Estimates, from a fitted model

ML-estimated volume per atom V₀ [Å³]:
GdSbS4 23.5
K4SnTe4 40.7
PbH5O3I3Br 19.72
Na14Rb2Zr3O14 (Immm) 14.94
LiFe5.4Cd0.6Ge6 14.16
NaInCu2 17.55
KNdO2 17.65
Al4CuC2Br3 18.93
AgPtF4 14.30
NbPb2Te0.06Se1.94ClO8 16.48
BaSi6S8 23.2
CsSiBiO4 18.06
CuBe2YSe4 19.85
Cu0.52Ag0.48I 30.8
CaAg6C2N4O4 14.13
EuH4NO8Se2 11.83
NaGdAs4O12 13.56
TeSeSN2F2 19.48
TaGaPt2 15.43
Cu6Hg3As4Se12 23.1
FeH24W2C2N6O14 9.27
NaHf2P3O12 13.91
TaPt0.4As1.6 17.61
K3Y2B3O9 13.66